{"formula": "Na₅Mg₂Te₅ (sodium magnesium telluride)", "sg": "C2/m, monoclinic", "case": "(112̄) face", "xc": "ML-r2SCAN+rVV10", "work function [eV]": 4.54}
{"formula": "Al3Pd2", "sg": "I4/mmm", "case": "(101) surface", "xc": "ML-r2SCAN meta-GGA", "work function [eV]": 4.39}
{"formula": "Ca₃In₄P₄ (calcium indium phosphide)", "sg": "Immm, orthorhombic", "case": "(101) face", "xc": "ML-r2SCAN+rVV10", "work function [eV]": 3.30}
{"formula": "LiSrAs₂ (lithium strontium arsenide)", "sg": "Fm3̄m, cubic", "case": "(111) face", "xc": "ML-DFT (PBEsol)", "work function [eV]": 3.13}
{"formula": "Zr2C", "sg": "R-3m", "case": "(0001) surface", "xc": "ML-r2SCAN+rVV10", "work function [eV]": 4.49}
{"formula": "GaSiCu", "sg": "Imma, orthorhombic", "case": "(010) face", "xc": "ML-r2SCAN meta-GGA", "work function [eV]": 4.62}
{"formula": "La₂Ni₃Al₅ intermetallic", "sg": "Ibam, orthorhombic", "case": "(010) face", "xc": "ML-r2SCAN meta-GGA", "work function [eV]": 3.64}
{"formula": "SmAu₄Si₂ (samarium gold silicide)", "sg": "Cmmm, orthorhombic", "case": "(130) face", "xc": "ML-r2SCAN meta-GGA", "work function [eV]": 4.45}